The following values are all machine-learning estimates of the named functional's results, rather than calculations or measurements. Some random noise has been added.

Turning to the Na–N complex (Na_Si–N_i) in silicon-I, the estimated HSE06 binding energy (positive if they attract) (between neutral defects) amounts to 2.4 eV.
Result for La on Si's site next to interstitial O in diamond cubic Si (Fd-3m), estimated HSE06 level, pairing energy (energy released on pairing) for neutral pair from neutral constituents: 1.21 eV.
For one Te atom in place of a host Si atom at the interface of Si(001) with an overlayer of Hf0.6Mg0.4O1.6 (remark: an idealized interface; a learned potential made the glass), we find the estimated r²SCAN interfacial segregation energy (energy at the preferred interface site, taking the semiconductor interior as zero) to be -0.72 eV.
Here the film-substrate work of separation (including relaxation, with the impurity remaining on the surface where it is more stable) for the Pd(111)/S-terminated 211 MAX-structured Ti2SC(0001) junction incorporating 8.1 atoms of F per square nanometre (remark: this method has passed no lab check, and failed one on pairs that react) is given by estimated r2SCAN+rVV10 as 0.6 J m⁻².
For a system consisting of Cr_Si-Cu_i in alpha-quartz silica (P3_221), the estimated HSE06 binding energy Eb (> 0 is attractive) for neutral defects is 5.3 eV.
When interstitial Co next to interstitial Zr in zinc-blende GaP (F-43m) is treated with estimated HSE06, the binding energy E$_{b}$ (neutral defects, positive if bound) is 1.55 eV.
In this work, the segregation energy per atom (most stable interface position minus a position inside the semiconductor) for the ScB2/Si(001) heterointerface hosting a substitutional B atom (remark: an idealized interface) at the estimated r²SCAN level is -0.8 eV.
